Estimated by a model fitted to DFT

| formula | symmetry | system | theory | result |
|---|---|---|---|---|
| aluminum nitride | - | O–Sb complex (O(i)–Sb(Al)) | ML-HSE | pair binding energy (Sb(Al)^•• + O(i)′′ -> (Sb(Al)–O(i))^×, energy released on pairing) 2.73 eV |
| indium phosphide | - | Co–Se complex (Co(i)–Se(P)) | ML-predicted HSE | pair binding energy (E_F at midgap, energy released on pairing) -0.36 eV |
| 4H-silicon carbide | - | Na–vacancy complex (Na(i)–V(C)) | surrogate HSE | pair binding energy (V(C)^• + Na(i)^• -> (V(C)–Na(i))^••, energy released on pairing) 0.48 eV |
| polar orthorhombic hafnia | Pca21, orthorhombic | Te–Si complex (Te(O)–Si(Hf)) | estimated HSE | pair binding energy (Si(Hf)′′ + Te(O)^× -> (Si(Hf)–Te(O))′′, energy released on pairing) 1.41 eV |
| sinoite (disilicon dinitride oxide) | - | S–Cl complex (S(O)–Cl(O)) | estimated HSE | pair binding energy (E_F at midgap, energy released on pairing) 0.12 eV |
| IGZO | P2/m, monoclinic | vacancy–Nb complex (V(Zn)–Nb(In)), atomically ordered alloy | surrogate HSE | pair binding energy (Nb(In)^•• + V(Zn)^× -> (Nb(In)–V(Zn))^••, energy released on pairing) 0.36 eV |
| β-Ga2O3 | C2/m | C on O's site next to interstitial Mn | ML-HSE | pair binding energy (neutral pair from neutral constituents, energy released on pairing) 1.58 eV |
| gallium antimonide | - | Zn–Se complex (Zn(Ga)–Se(Sb)) | ML-estimated HSE | pair binding energy (Se(Sb)^• + Zn(Ga)′ -> (Se(Sb)–Zn(Ga))^×, energy released on pairing) 0.47 eV |
| gallium nitride | - | N–Ta complex (N(i)–Ta(Ga)) | surrogate HSE | pair binding energy (Ta(Ga)^• + N(i)^× -> (Ta(Ga)–N(i))^•, energy released on pairing) 2.13 eV |
| gallium arsenide | - | Si–F complex (Si(Ga)–F(As)) | ML-estimated HSE | pair binding energy (neutral pair from neutral constituents, energy released on pairing) 0.77 eV |
| HfZrO4 | Pc | B on Hf's site next to Mg on Hf's site, an ordered alloy | surrogate HSE | pair binding energy (B(Hf)′ + Mg(Hf)′′ -> (B(Hf)–Mg(Hf))′′′, energy released on pairing) 0.08 eV |
| cubic Sc2O3 | Ia-3 | Zn on Sc's site next to interstitial C | surrogate HSE | pair binding energy (E_F at midgap, energy released on pairing) 1.83 eV |
| hafnon (hafnium silicate) | - | Na–C complex (Na(i)–C(Hf)) | surrogate HSE | pair binding energy (neutral pair from neutral constituents, energy released on pairing) 4.04 eV |
| anatase TiO2 | I41/amd | Si on Ti's site next to interstitial O | ML-predicted HSE | pair binding energy (Si(Ti)^× + O(i)^• -> (Si(Ti)–O(i))^•, energy released on pairing) 0.47 eV |
| antiferrodistortive STO | - | Cu–Br complex (Cu(i)–Br(O)) | ML-predicted HSE | pair binding energy (Br(O)^• + Cu(i)^•• -> (Br(O)–Cu(i))^•••, energy released on pairing) -0.05 eV |
| α-Al2O3 | R-3c | Se on O's site next to Ti on Al's site | ML-predicted HSE | pair binding energy (Se(O)^× + Ti(Al)′ -> (Se(O)–Ti(Al))′, energy released on pairing) 0.41 eV |
| rutile germania | P42/mnm, tetragonal | S–Ga complex (S(O)–Ga(Ge)) | ML-predicted HSE | pair binding energy (E_F at midgap, energy released on pairing) 0.11 eV |
| diamond cubic Si | Fd-3m | interstitial Cu next to interstitial O | estimated HSE | pair binding energy (Cu(i)^× + O(i)^× -> (Cu(i)–O(i))^×, energy released on pairing) 0.24 eV |
| rhombohedral LaAlO3 | R-3c | Ga on Al's site next to Ta on Al's site | surrogate HSE | pair binding energy (E_F at midgap, energy released on pairing) 0.1 eV |
| cubic yttria | - | Sr–La complex (Sr(Y)–La(Y)) | surrogate HSE | pair binding energy (La(Y)^× + Sr(Y)′ -> (La(Y)–Sr(Y))′, energy released on pairing) 0.03 eV |
| beta-silicon nitride | - | Sn–Ag complex (Sn(Si)–Ag(Si)) | ML-predicted HSE | pair binding energy (neutral pair from neutral constituents, energy released on pairing) 0.17 eV |
| α-SnO | P4/nmm | C on O's site next to a vacancy of Sn | ML-predicted HSE | pair binding energy (neutral pair from neutral constituents, energy released on pairing) 3.05 eV |
| CuAu-I ordered In0.5Ga0.5As | - | Si–Ag complex (Si(In)–Ag(In)), atomically ordered alloy | estimated HSE | pair binding energy (neutral pair from neutral constituents, energy released on pairing) 0.88 eV |
| alpha-quartz SiO2 | P3221 | interstitial K next to interstitial Na | estimated HSE | pair binding energy (neutral pair from neutral constituents, energy released on pairing) 3.65 eV |
| fluorite calcium fluoride | - | Ti–P complex (Ti(Ca)–P(Ca)) | ML-predicted HSE | pair binding energy (P(Ca)^• + Ti(Ca)^× -> (P(Ca)–Ti(Ca))^•, energy released on pairing) 1.26 eV |
| diamond-cubic Ge | Fd-3m | Ag on Ge's site next to O on Ge's site | ML-estimated HSE | pair binding energy (Ag(Ge)^× + O(Ge)^• -> (Ag(Ge)–O(Ge))^•, energy released on pairing) 2 eV |